ML-r²SCAN with HSE06 band edges gives Ca vacancy in CaSn2O3 (space group Pnma) (in the growth that favours it most) (remark: further charges may be stable) a defect formation energy at mid-gap of 1.7 eV.
an ML model of the study of a defect (r²SCAN, against HSE06's band edges, with one trapped carrier's self-interaction removed) predicts that the Mo_V defect in magnesium metavanadate (space group C2/m) (remark: further charges may be stable) has a ΔHf of the defect at EF = E_VBM + Eg/2 in its most favorable growth limit of -0.5 eV.
ML-r²SCAN with HSE06 band edges predicts that the Zn_Al defect in InAl2P3 (space group Cc) (in the growth environment that most promotes this defect) (remark: further charges may be stable) has a defect formation energy at mid-gap of 0.2 eV.
ML-r²SCAN+rVV10 with HSE06 band edges gives interstitial Se in BeZnSe2 (space group Cm) (in the growth that favours it most) (remark: further charges may be stable) a defect formation energy at mid-gap of 2.9 eV.
an ML model of the study of a defect (r²SCAN, against HSE06's band edges) predicts that Dy on Cu's site in LiCu3Tc6Te3S8 (space group R-3c) (remark: further charges may be stable) has a ΔHf of the defect at EF = E_VBM + Eg/2 in its most favorable growth limit of 2.6 eV.
ML-r²SCAN with HSE06 band edges gives S vacancy in InMo4S8 (space group F-43m) (in the growth that favours it most) (remark: further charges may be stable) a defect formation energy at mid-gap of 1.8 eV.
ML-r²SCAN with HSE06 band edges gives the As_P defect in Rb2SiP2 (space group P21212) (in the growth environment that most promotes this defect) (remark: further charges may be stable) a defect formation energy at mid-gap of 0.0 eV.
ML-r²SCAN with HSE06 band edges predicts that the As_P defect in cadmium diphosphide (space group I4122) (in the growth environment that most promotes this defect) (remark: further charges may be stable) has a defect formation energy at mid-gap of 0.1 eV.
ML-r²SCAN+rVV10 with HSE06 band edges predicts that the K_Ba defect in Ba2BiInSe5 (space group Cmc21) (in the growth environment that most promotes this defect) (remark: further charges may be stable) has a defect formation energy at mid-gap of 0.0 eV.
an ML model of the study of a defect (r²SCAN, against HSE06's band edges) gives the Mg_In defect in In2AlP3 (space group I-4m2) (remark: further charges may be stable) a ΔHf of the defect at EF = E_VBM + Eg/2 in its most favorable growth limit of 0.2 eV.
an ML model of the study of a defect (r²SCAN+rVV10, against HSE06's band edges) gives the O_N defect in distorted antiperovskite Ca3AsN (remark: further charges may be stable) a ΔHf of the defect at EF = E_VBM + Eg/2 in its most favorable growth limit of -0.1 eV.
ML-r²SCAN+rVV10 with HSE06 band edges predicts that the Va_Zn defect in CdZn2Se3 (space group Cc) (in the growth environment that most promotes this defect) (remark: further charges may be stable) has a defect formation energy at mid-gap of 1.4 eV.
an ML model of the study of a defect (r²SCAN+rVV10, against HSE06's band edges, with one trapped carrier's self-interaction removed) predicts that the Ga_Ge defect in GeSeCl2 (space group Pnna) (remark: further charges may be stable) has a ΔHf of the defect at EF = E_VBM + Eg/2 in its most favorable growth limit of 0.5 eV.
ML-r²SCAN with HSE06 band edges predicts that the Ce_Zn defect in Ag2ZnGeS4 (space group I-4) (in the growth environment that most promotes this defect) (remark: further charges may be stable) has a defect formation energy at mid-gap of 1.7 eV.
ML-r²SCAN with HSE06 band edges predicts that the Li_Ca defect in Ca2IrS4 (space group P4122) (in the growth environment that most promotes this defect) (remark: further charges may be stable) has a defect formation energy at mid-gap of 0.4 eV.
ML-r²SCAN+rVV10 with HSE06 band edges predicts that the Mg_Al defect in Sr2GaAlSe5 (space group Cmc21) (in the growth environment that most promotes this defect) (remark: further charges may be stable) has a defect formation energy at mid-gap of -0.1 eV.
ML-r²SCAN with HSE06 band edges predicts that Ho substituting for Na in NaPbB5O9 (space group P2_1/c) (growth conditions most conducive to defect formation) (remark: further charges may be stable) has a defect formation energy at mid-gap of 1.3 eV.
ML-r²SCAN with HSE06 band edges gives the Pb_Bi defect in ScNiBi (space group F-43m) (in the growth environment that most promotes this defect) (remark: further charges may be stable) a defect formation energy at mid-gap of -0.3 eV.
an ML model of the study of a defect (r²SCAN+rVV10, against HSE06's band edges) gives the H_i defect in beryllium telluride (space group P42/mnm) (remark: further charges may be stable) a ΔHf of the defect at EF = E_VBM + Eg/2 in its most favorable growth limit of 1.5 eV.
an ML model of the study of a defect (r²SCAN+rVV10, against HSE06's band edges) predicts that the Co_Ga defect in silver gallium oxide (space group R-3m) (remark: further charges may be stable) has a ΔHf of the defect at EF = E_VBM + Eg/2 in its most favorable growth limit of 0.5 eV.
ML-r²SCAN+rVV10 with HSE06 band edges predicts that the Va_Mg defect in Mg2ZnSe2S (space group Cmc21) (in the growth environment that most promotes this defect) (remark: further charges may be stable) has a defect formation energy at mid-gap of 1.6 eV.
ML-r²SCAN with HSE06 band edges gives the Va_Bi defect in Bi2CoSbO6 (space group P21/c) (in the growth environment that most promotes this defect) (remark: further charges may be stable) a defect formation energy at mid-gap of 0.0 eV.
ML-r²SCAN with HSE06 band edges predicts that the B_Ba defect in Ba2Sn (space group Pnma) (in the growth environment that most promotes this defect) (remark: further charges may be stable) has a defect formation energy at mid-gap of 2.7 eV.
ML-r²SCAN+rVV10 with HSE06 band edges gives the Zn_i defect in CaZn2Sb2 (space group P-3m1) (in the growth environment that most promotes this defect) (remark: further charges may be stable) a defect formation energy at mid-gap of 1.6 eV.
ML-r²SCAN+rVV10 with HSE06 band edges predicts that the H_i defect in HgCd3Te4 (space group P-43m) (in the growth environment that most promotes this defect) (remark: further charges may be stable) has a defect formation energy at mid-gap of 1.6 eV.
ML-r²SCAN with HSE06 band edges predicts that the Al_Be defect in chalcopyrite BeSnN2 (in the growth environment that most promotes this defect) (remark: further charges may be stable) has a defect formation energy at mid-gap of -0.5 eV.
an ML model of the study of a defect (r²SCAN+rVV10, against HSE06's band edges) gives vanadium incorporated on the Sn sublattice in MgZnSn2As4 (space group I-4) (remark: further charges may be stable) a ΔHf of the defect at EF = E_VBM + Eg/2 in its most favorable growth limit of 1.6 eV.
ML-r²SCAN with HSE06 band edges predicts that the Va_Se defect in Sr3ZrSe5 (space group Pmma) (in the growth environment that most promotes this defect) (remark: further charges may be stable) has a defect formation energy at mid-gap of 0.0 eV.
ML-r²SCAN with HSE06 band edges gives the Mg_Al defect in aluminum sulfide (space group C2) (in the growth environment that most promotes this defect) (remark: further charges may be stable) a defect formation energy at mid-gap of 0.2 eV.
ML-r²SCAN with HSE06 band edges predicts that the P_Se defect in Cu2CdSiTeSe3 (space group Cm) (in the growth environment that most promotes this defect) (remark: further charges may be stable) has a defect formation energy at mid-gap of 0.8 eV.
ML-r²SCAN with HSE06 band edges gives the Va_V defect in Sr2VN3 (space group Cmc21) (in the growth environment that most promotes this defect) (remark: further charges may be stable) a defect formation energy at mid-gap of 3.6 eV.
ML-r²SCAN+rVV10 with HSE06 band edges gives the P_As defect in CaAs (space group P-62m) (in the growth environment that most promotes this defect) (remark: further charges may be stable) a defect formation energy at mid-gap of 0.0 eV.